At the ML-r2SCAN+rVV10 level, a Mg3In4(10-11) slab in R-3 shows a surface energy γ of 0.66 J/m2.